Surrogate-model predictions

With surrogate r2SCAN+rVV10, we obtain for I4/mmm ZrH2(101) on Fm-3m K2PtCl6(111) (remark: this method failed a lab check: work of separation) a work of separation of 1.16 J/m².

Calculations on a tetragonal KAlF4(102)/hexagonal MgMoN2(0001) stack with surrogate r2SCAN+rVV10 yield a work of separation of 0.95 J/m².

With surrogate r2SCAN+rVV10, we obtain for a W(110) [Im-3m]/cubic V(100) stack a work of separation of 5.05 J/m².

Calculations on P-421c Pd4Se(110) on Fm-3m CaF2(110) with surrogate r2SCAN+rVV10 (remark: this method failed a lab check: work of separation) yield a work of separation of 0.77 J/m².

With surrogate r2SCAN+rVV10, we obtain for a cubic Fe3Al(100)/hexagonal Mg(10-11) stack a work of separation of 2.53 J/m².

Calculations on I4/mcm Mo2B(101) on I4/mcm Co2B(110) with surrogate r2SCAN+rVV10 yield a work of separation of 5.29 J/m².

With surrogate r2SCAN+rVV10, we obtain for an orthorhombic PtGe(011)/cubic PrH2(111) stack a work of separation of 1.91 J/m².

Calculations on a tetragonal Ba2PbO4(112)/orthorhombic AgCu2PS4(010) stack with surrogate r2SCAN+rVV10 yield a work of separation of 0.74 J/m².